Compound; Theory; Schottky barrier to the conduction band [eV]
AlF3(11−20) covered by CuZn(110); ML-r2SCAN+rVV10 with HSE06 band edges; 1.70
Si2N2O(010) covered by Ru(0001); ML-r2SCAN+rVV10 with HSE06 band edges; 4.25
V(110) on CaO(110) (rock salt structure); ML-r2SCAN+rVV10 with HSE06 band edges; 1.17
LiF(001) covered by AgMg(110); ML-r2SCAN+rVV10 with HSE06 band edges; 5.03
PbF2(110) covered by In(101); ML-r2SCAN+rVV10 with HSE06 band edges; 1.96
baddeleyite-type ZrO2(−111) covered by Al3Sc(111); ML-r2SCAN+rVV10 with HSE06 band edges; 1.15
LaGaO3(010) covered by CuZn(110); ML-r2SCAN+rVV10 with HSE06 band edges; 2.70
ZrSiO4(101) covered by Bi(0001); ML-r2SCAN+rVV10 with HSE06 band edges; 3.45
CaTiO3(100) covered by Tl(0001); ML-r2SCAN+rVV10 with HSE06 band edges; 0.19
Cu3Au(111) on SnO(001) (litharge structure); ML-r2SCAN+rVV10 with HSE06 band edges; -0.33
Hf-terminated SrHfO3(010) covered by Ir(111); ML-r2SCAN+rVV10 with HSE06 band edges; 3.07
tetragonal zirconia-type ZrO2(101) covered by Cu(111); ML-r2SCAN+rVV10 with HSE06 band edges; 1.67
HfSiO4(101) covered by V(110); ML-r2SCAN+rVV10 with HSE06 band edges; 2.61
LaInO3(001) covered by Cd(0001); ML-r2SCAN+rVV10 with HSE06 band edges; 1.46
Mo(110) on CaSnO3(001) (orthorhombic perovskite structure); ML-r2SCAN+rVV10 with HSE06 band edges; 0.17
Mg-terminated KMgF3(001) covered by Fe(110); ML-r2SCAN+rVV10 with HSE06 band edges; 4.21